These calculated values have been blurred a little, so none is exact

## monoclinic HfO2 [P21/c, no. 14], Hf-site Ca complexed with Hf-site Nb
approximate HSE06 results
remark: the host may rearrange around Ca_Hf–Nb_Hf(+1)
(1+/1-) defect level above the top of the valence band: 0.74 eV